Mn2AlCSe2 (space group Amm2)
functional: ML-DFT (r2SCAN)
room-temperature resistivity: 87 μΩ-cm

GaAl2FeO6 (space group R3, no. 146)
functional: ML-hybrid DFT (HSE06)
predicted bandgap energy: 3.92 eV

ZnIn4P4Se (space group R3m)
functional: ML-G0W0 with spin-orbit coupling
predicted bandgap energy: 1.33 eV

Hf6MnIn2 (space group P-62m, no. 189), (10-10) surface plane
functional: ML-RPBE
C adsorption energy (RPBE): 0.56 eV